Output of a DFT surrogate for possibly hypothetical materials (not first-principles results)

[ML-r2SCAN+rVV10 with HSE06 band edges] R-3m Bi2Te3(0001) covered by Pbam Bi2Al4O9(010): barrier height for holes going from Bi2Al4O9 to Bi2Te3 = -1.23 eV
[ML-DFT (r2SCAN)] Fe10Nb2Ni5Pt18W (I4/mmm, tetragonal): bulk modulus = 232 GPa
[ML-r2SCAN+rVV10] amorphous Al76Ni24 oxynitride with 47% N (remark: a learned potential made the glass): Young's modulus = 176 GPa
[ML-DFT (r2SCAN)] LaBa on amorphous Al2O3 (remark: a learned potential made the glass): work of adhesion Wad for rigid separation = 2.49 J/m2
[an ML model of a dielectric-dependent hybrid + SOC] Pb0.5Ba0.5SnO3/SrSnO3 heterostructure grown on BaSnO3(001) (remark: this method failed a lab check): barrier height for holes going from Ba0.5Pb0.5SnO3 to SrSnO3 = 0.52 eV
[ML-PBE0] BeH2 (Pa-3, cubic): static dielectric constant ε0 = 9.6
[ML-r2SCAN+rVV10] amorphous Mg51Zn25Zr17In7 oxide (remark: a learned potential made the glass): formation energy per atom (E_form) = -2.65 eV atom⁻¹
[ML-DFT (r2SCAN)] CaMg2Ga3B3O12 (Cmme): elastic shear modulus = 91 GPa
[ML-DFT (r2SCAN)] amorphous B–Si–Zn–O (20.6 at.% B, 10.7 at.% Si, 8.3 at.% Zn and 60.5 at.% O) (remark: a learned potential made the glass): dielectric constant κ (static) = 5.08
[an ML model of a dielectric-dependent hybrid + SOC] β-In0.25Ga1.75O3/β-Al0.75Ga1.25O3 on β-Al0.75Ga1.25O3(010) (remark: this method failed a lab check): barrier height for holes going from β-In0.25Ga1.75O3 to β-Al0.75Ga1.25O3 = -0.02 eV
[ML-r2SCAN+rVV10] Pb3Te4W (Pm-3m, cubic), Pb_W–W_Pb double antisite, charge: 0: total energy change on exchanging the positions of two nearby atoms = 0.75 eV
[ML-DFT (r2SCAN)] Ba2K3O6Ta (C2/m, monoclinic): average electron effective mass = 0.76 m₀
[ML-DFT (r2SCAN)] O6Pt2Te (P31m, trigonal) (remark: without LO-TO splitting): maximum zone-center phonon frequency (no LO-TO splitting) = 655 1/cm
[ML-DFT-PBEsol] AsIrTi (F-43m, cubic): estimated electronic band gap = 0.79 eV
[ML-r2SCAN with HSE06 band edges] BeF2 (P2_1/c, monoclinic), F vacancy defect (remark: further charges may be stable): (+1/0) donor level above the valence band = 7.05 eV
[ML-DFT (r2SCAN)] amorphous Se44Zn40Al16 oxide (remark: a learned potential made the glass): dielectric constant κ (static) = 9.5